{"compound": "Cd0.875Mg0.125S0.5Se0.5/Al0.4375Ga0.5625As0.3125Sb0.6875 heterostructure on a (001) ZnTe substrate", "method": "ML-HSE06 + spin-orbit coupling", "remark": "this method failed a lab check", "hole barrier from the first layer into the second [eV]": -1.49}
{"compound": "Ge/In0.5625Ga0.4375As0.125P0.875 on GaAs(001)", "method": "ML-HSE06 + spin-orbit coupling", "remark": "this method failed a lab check", "hole barrier from the first layer into the second [eV]": 0.86}
{"compound": "Al0.5Ga0.5N/In0.25Al0.1875Ga0.5625N heterostructure on a (0001) Al0.3125Ga0.6875N substrate", "method": "ML-HSE06 + spin-orbit coupling", "remark": "this method failed a lab check", "hole barrier from the first layer into the second [eV]": -0.52}
{"compound": "In0.125Ga0.875As/Al0.75Ga0.25As0.875Sb0.125 heterostructure on a (001) In0.8125Ga0.1875P substrate", "method": "ML-HSE06 + spin-orbit coupling", "remark": "this method failed a lab check", "hole barrier from the first layer into the second [eV]": 0.26}
{"compound": "In0.5625Al0.0625Ga0.375As/In0.5Al0.25Ga0.25As0.9375Sb0.0625 heterostructure on a (001) In0.8125Al0.1875As substrate", "method": "ML-HSE06 + spin-orbit coupling", "remark": "this method failed a lab check", "hole barrier from the first layer into the second [eV]": 0.03}
{"compound": "Al0.3125Ga0.6875Sb/Al0.375Ga0.625As0.375Sb0.625 on InP(001)", "method": "ML-HSE06 + spin-orbit coupling", "remark": "this method failed a lab check", "hole barrier from the first layer into the second [eV]": 0.37}
{"compound": "In0.125Al0.875N/In0.0625Al0.9375N heterostructure on a (0001) In0.25Al0.75N substrate", "method": "ML-HSE06 + spin-orbit coupling", "remark": "this method failed a lab check", "hole barrier from the first layer into the second [eV]": 0.07}
{"compound": "In0.5625Ga0.4375As0.25P0.75/In0.5Ga0.5As heterostructure on a (001) ZnSe substrate", "method": "ML-HSE06 + spin-orbit coupling", "remark": "this method failed a lab check", "hole barrier from the first layer into the second [eV]": -0.45}
{"compound": "AlAs0.375P0.625/Zn0.8125Cd0.1875S heterostructure on a (001) GaAs substrate", "method": "ML-HSE06 + spin-orbit coupling", "remark": "this method failed a lab check", "hole barrier from the first layer into the second [eV]": 0.76}
{"compound": "MgS0.5Se0.4375Te0.0625/Zn0.5Cd0.5Se on InP(001)", "method": "ML-HSE06 + spin-orbit coupling", "remark": "this method failed a lab check", "hole barrier from the first layer into the second [eV]": -0.63}
{"compound": "In0.125Al0.8125Ga0.0625As/Al0.5625Ga0.4375As heterostructure on a (110) GaAs substrate", "method": "ML-HSE06 + spin-orbit coupling", "remark": "this method failed a lab check", "hole barrier from the first layer into the second [eV]": -0.06}
{"compound": "GaSb/Al0.4375Ga0.5625Sb heterostructure on a (001) InP substrate", "method": "ML-HSE06 + spin-orbit coupling", "remark": "this method failed a lab check", "hole barrier from the first layer into the second [eV]": 0.20}
{"compound": "GaAs0.25Sb0.75/GaP0.3125Sb0.6875 heterostructure on a (001) In0.0625Ga0.9375Sb substrate", "method": "ML-HSE06 + spin-orbit coupling", "remark": "this method failed a lab check", "hole barrier from the first layer into the second [eV]": 0.02}
{"compound": "In0.625Ga0.375As0.1875P0.8125/In0.5Ga0.5P heterostructure on a (001) In0.375Al0.625As substrate", "method": "ML-HSE06 + spin-orbit coupling", "remark": "this method failed a lab check", "hole barrier from the first layer into the second [eV]": 0.02}
{"compound": "AlAs0.75Sb0.25/Al0.875Ga0.125As0.6875Sb0.3125 heterostructure on a (001) InP substrate", "method": "ML-HSE06 + spin-orbit coupling", "remark": "this method failed a lab check", "hole barrier from the first layer into the second [eV]": -0.11}
{"compound": "AlP0.875Sb0.125/Si0.34375Ge0.65625 heterostructure on a (001) Ge0.9Sn0.1 substrate", "method": "ML-HSE06 + spin-orbit coupling", "remark": "this method failed a lab check", "hole barrier from the first layer into the second [eV]": -0.84}
{"compound": "GaAs0.5Sb0.5/Al0.6875Ga0.3125As0.4375Sb0.5625 on GaSb(001)", "method": "ML-HSE06 + spin-orbit coupling", "remark": "this method failed a lab check", "hole barrier from the first layer into the second [eV]": 0.32}
{"compound": "Al0.6875Ga0.3125P0.625Sb0.375/In0.5Ga0.5As0.0625P0.9375 heterostructure on a (001) GaAs substrate", "method": "ML-HSE06 + spin-orbit coupling", "remark": "this method failed a lab check", "hole barrier from the first layer into the second [eV]": 0.48}
{"compound": "AlP0.6875Sb0.3125/Al0.75Ga0.25As heterostructure on a (001) InP substrate", "method": "ML-HSE06 + spin-orbit coupling", "remark": "this method failed a lab check", "hole barrier from the first layer into the second [eV]": 0.12}
{"compound": "ZnSe0.5Te0.5/In0.5Ga0.5P heterostructure on a (001) InP substrate", "method": "ML-HSE06 + spin-orbit coupling", "remark": "this method failed a lab check", "hole barrier from the first layer into the second [eV]": -0.06}
{"compound": "Al0.25Ga0.75Sb/In0.875Al0.125As0.5625Sb0.4375 heterostructure on a (001) CdSe0.6875Te0.3125 substrate", "method": "ML-HSE06 + spin-orbit coupling", "remark": "this method failed a lab check", "hole barrier from the first layer into the second [eV]": 0.22}
{"compound": "Al0.8125Ga0.1875Sb/In0.1875Al0.0625Ga0.75Sb heterostructure on a (001) InP substrate", "method": "ML-HSE06 + spin-orbit coupling", "remark": "this method failed a lab check", "hole barrier from the first layer into the second [eV]": -0.40}
{"compound": "InP/AlAs0.3125P0.6875 heterostructure on a (001) Si substrate", "method": "ML-HSE06 + spin-orbit coupling", "remark": "this method failed a lab check", "hole barrier from the first layer into the second [eV]": 0.65}
{"compound": "AlSb/In0.25Ga0.75P0.125Sb0.875 heterostructure on a (001) GaSb substrate", "method": "ML-HSE06 + spin-orbit coupling", "remark": "this method failed a lab check", "hole barrier from the first layer into the second [eV]": -0.40}
{"compound": "Ge0.90625Sn0.09375/Si0.40625Ge0.59375 heterostructure on a (110) Si0.25Ge0.75 substrate", "method": "ML-HSE06 + spin-orbit coupling", "remark": "this method failed a lab check", "hole barrier from the first layer into the second [eV]": 0.59}
{"compound": "In0.5Ga0.5As0.9375Sb0.0625/In0.3125Al0.6875As0.9375P0.0625 on InP(001)", "method": "ML-HSE06 + spin-orbit coupling", "remark": "this method failed a lab check", "hole barrier from the first layer into the second [eV]": 0.39}
{"compound": "Si0.34375Ge0.65625/ZnS0.5Se0.4375Te0.0625 heterostructure on a (001) Si0.6875Ge0.3125 substrate", "method": "ML-HSE06 + spin-orbit coupling", "remark": "this method failed a lab check", "hole barrier from the first layer into the second [eV]": 1.27}
{"compound": "Al0.6875Ga0.3125As/In0.25Al0.3125Ga0.4375As heterostructure on a (001) InP substrate", "method": "ML-HSE06 + spin-orbit coupling", "remark": "this method failed a lab check", "hole barrier from the first layer into the second [eV]": -0.13}
{"compound": "GaAs0.4375Sb0.5625/In0.125Ga0.875As0.6875Sb0.3125 heterostructure on a (001) AlP0.75Sb0.25 substrate", "method": "ML-HSE06 + spin-orbit coupling", "remark": "this method failed a lab check", "hole barrier from the first layer into the second [eV]": 0.19}
{"compound": "Hg0.25Cd0.6875Mg0.0625Te/In0.75Al0.25Sb on Al0.875Ga0.125Sb(001)", "method": "ML-HSE06 + spin-orbit coupling", "remark": "this method failed a lab check", "hole barrier from the first layer into the second [eV]": -0.48}
{"compound": "Si0.0625Ge0.9375/Si0.75Ge0.25 on Si0.9375Sn0.0625(001)", "method": "ML-HSE06 + spin-orbit coupling", "remark": "this method failed a lab check", "hole barrier from the first layer into the second [eV]": 0.71}
{"compound": "Hg0.0625Zn0.9375S0.1875Te0.8125/InP heterostructure on a (001) InP substrate", "method": "ML-HSE06 + spin-orbit coupling", "remark": "this method failed a lab check", "hole barrier from the first layer into the second [eV]": 0.43}